Properties predicted by machine learning for possibly hypothetical materials (not simulated directly):

crystal  symmetry  system  theory  remark  result
strontium hafnium tin selenide Sr₄HfSn₃Se₉  C2/m, No. 12  -  ML-r2SCAN  -  estimated energy band gap 0.96 eV
TiN(100)/1L PtSe₂ junction  -  -  ML-r2SCAN+rVV10 with HSE06 band edges  this method failed a lab check  Schottky barrier Φn 0.49 eV
Al₂O₃(011̄2) [R3̄c] with a LaTe(100) [Fm3̄m] overlayer, lattice match 4  -  -  ML-r2SCAN+rVV10 with HSE06 band edges  this method failed a lab check  Schottky barrier Φn 2.92 eV
Ce3Pt2Ga9  Immm  -  ML-r2SCAN  -  estimated energy band gap 0.00 eV
thorium sulfide ThS₂  Fm3̄m, No. 225  -  ML-r2SCAN  -  CBM effective mass 0.86 m₀
SrMg₂In₂ intermetallic  I4/mmm, No. 139  -  ML-r2SCAN  -  plasma frequency ωp 5.08 eV
magnesium silver hafnium oxide MgAg₂HfO₄  C2/m, No. 12  -  ML-r2SCAN  -  E_f -2.22 eV/atom
gallium lanthanum nitride GaLa₃N₄  Pm, No. 6  Zr_La  ML-r2SCAN with HSE06 band edges  further charges may be stable  (+/0) donor level above the valence band 1.75 eV
calcium magnesium titanium telluride CaMgTiTe₄  I4̄, No. 82  -  ML-r2SCAN  -  shear modulus 5.0 GPa
Si₃₁.₈Y₈.₃Ca₃.₅O₁₀.₂N₄₆.₃ glass  -  -  ML-r2SCAN+rVV10  a learned potential made the glass  formation energy relative to the pure elements -1.61 eV/atom
barium zinc arsenide Ba₂ZnAs₂  Cm, No. 8  (201̄) surface  ML-r2SCAN+rVV10  -  E_surf 0.61 J/m^2
ordered Ba₀.₇₅Sr₂.₂₅Ge₄  Pmmm, No. 47  one germanium and one barium atom with their lattice sites swapped, charge: 0  ML-r2SCAN  -  energy cost of swapping two nearby atoms 2.95 eV
YRh₂Au intermetallic  P6₃/mmc, No. 194  (101̄0) surface  ML-r2SCAN+rVV10  -  work function 3.94 eV
Zr4PtAl4  Amm2  (113) surface  ML-r2SCAN  -  E_surf 1.87 J/m^2
CaRh₂PSi  I4mm, No. 107  -  ML-r2SCAN  -  bulk elastic modulus 135 GPa
Ga₂₃Si₂As₁₂Nb₁₁ (310) surface  Cm, No. 8  -  ML-r2SCAN  -  E_surf 1.17 J/m^2